Estimates, from a fitted model

> what's the room-temperature ML-estimated electronic dielectric constant of BaTeS2?
6.4
> what's the room-temperature ML-estimated electronic dielectric constant of Mg0.24Fe0.76O?
4.94
> what's the room-temperature ML-estimated electronic dielectric constant of Gd0.8La1.2O3?
4.07
> what's the room-temperature ML-estimated electronic dielectric constant of YSbO<sub>3</sub>?
4.62